compound	space group	functional	remark	predicted band gap [eV]
monoclinic BaSr3P2Br2	Cm, monoclinic	ML-HSE	-	2.16
monoclinic LiAgZn4Ac2O8	P21/c, monoclinic	ML-HSE	-	2.95
rhombohedral Mg6ScFe2Co3H28	R-3m, rhombohedral	ML-HSE	-	3.59
Tm3Sc2SbTe3Rh	R3m	ML-HSE	4f levels left out	0.00
tetragonal AcOCl (actinium oxychloride)	P4/nmm, tetragonal	ML-G0W0 with spin-orbit coupling	-	6.63
monoclinic Zr3Ag2Pd2Sb4	Pm, monoclinic	ML-HSE	-	0.00
monoclinic KEuCl4	P2/c, monoclinic	ML-HSE	-	2.13
Li7W5O16	P-1	ML-HSE	-	1.47